| formula | symmetry | theory | result |
|---|---|---|---|
| YbCuZn | P-62m | ML-DFT (r2SCAN) | formation enthalpy with spin-orbit coupling -0.29 eV per atom |
| hexagonal VMoTe2S2 | #187 | ML-r²SCAN+rVV10 | Young's modulus 70 GPa |